Surrogate-model predictions

rutile SnO2, pair made of tin-site lutetium and tin-site yttrium | ML-predicted HSE06 | binding energy (positive if they attract) (between neutral defects): 0.76 eV
β-Ga2O3 (C2/m), pair made of gallium-site lanthanum and a cobalt interstitial | ML-predicted HSE06 | binding energy (positive if they attract) (Fermi level at the conduction band's bottom): 0.04 eV
β-Si3N4 (P6_3/m), pair made of silicon-site carbon and a lithium interstitial | ML-HSE06 | binding energy (positive if they attract) (C_Si(0) + Li_i(+1) → C_Si–Li_i(+1)): 0.68 eV
zircon-type HfSiO4 (I4_1/amd), migration of the iron interstitial, charge state +2 | ML-HSE06 | migration barrier: 0.56 eV